Estimated by a model fitted to DFT

| Formula | Method | Remark | Work of separation [J/m²] |
|---|---|---|---|
| orthorhombic perovskite-type LaInO3 (010) with a Ba (110) overlayer | ML-r2SCAN+rVV10 | this method failed a lab check: a work of adhesion's change between two substrates | 3.02 |
| wurtzite-type GaN (10−10) with a Mg (0001) overlayer | ML-r2SCAN+rVV10 | this method failed its lab check | 1.6 |
| Ir2P (111)/GeSe (100) interface | ML-r2SCAN+rVV10 | this method failed a lab check: work of separation | 1.57 |
| VRh3 (100)/BaSnO3 (100) interface | ML-r2SCAN+rVV10 | this method failed a lab check: work of separation | 2.81 |
| Ni3Se2 (10-11)/CdSiAs2 (101) interface | ML-r2SCAN+rVV10 | this method failed a lab check: work of separation | 0.56 |
| Fm-3m LaSe(100) on P42/mnm RuO2(100) | ML-r2SCAN+rVV10 | - | 3.24 |
| PtSi (100)/Y3Ge5 (011) interface | ML-r2SCAN+rVV10 | - | 2.4 |
| HfB2 (10-11)/rhombohedral Ga2O3 (10-11) interface | ML-r2SCAN+rVV10 | this method failed a lab check: work of separation | 2.57 |
| Nb3Se4 (10-10)/KZnF3 (110) interface | ML-r2SCAN+rVV10 | this method failed a lab check: work of separation | 0.95 |
| ZnSnP2 (110)/ZrOS (110) interface | ML-r2SCAN+rVV10 | - | 1.27 |
| I4/mcm Hf2Ge(101) on Pnnm CrB4(100) | ML-r2SCAN+rVV10 | - | 4.19 |
| TmMg (100)/La2Si2O7 (011) interface | ML-r2SCAN+rVV10 | this method failed a lab check: work of separation | 1.65 |
| PtTe2 (0001)/ScSb (100) interface | ML-r2SCAN+rVV10 | - | 0.48 |
| Pd3Sn (100)/YCo5 (10-10) interface | ML-r2SCAN+rVV10 | - | 3.53 |
| AgAuF4 (112)/Ag3AsS4 (010) interface | ML-r2SCAN+rVV10 | - | 0.68 |
| ScB2 (11-20)/V (100) interface | ML-r2SCAN+rVV10 | - | 4.49 |
| YP (100)/RuSi (110) interface | ML-r2SCAN+rVV10 | this method failed a lab check: work of separation | 1.77 |
| Ta2Ni (101)/CuPN2 (110) interface | ML-r2SCAN+rVV10 | this method failed a lab check: work of separation | 4.47 |
| Mo2C (010)/Nb3Si2 (110) interface | ML-r2SCAN+rVV10 | - | 4.93 |
| P6/mmm ScB2(0001) on Pnma Cr3C2(101) | ML-r2SCAN+rVV10 | - | 5.3 |
| Ni3Se2 (10-11)/Ca3PN (100) interface | ML-r2SCAN+rVV10 | this method failed a lab check: work of separation | 1.24 |
| Fm-3m Cu(110) on I41/a SrWO4(001) | ML-r2SCAN+rVV10 | this method failed a lab check: work of separation | 0.71 |
| RbNdO2 (10-14)/La2SiO5 (100) interface | ML-r2SCAN+rVV10 | - | 1.17 |
| Pm (0001)/InTe (111) interface | ML-r2SCAN+rVV10 | - | 2.2 |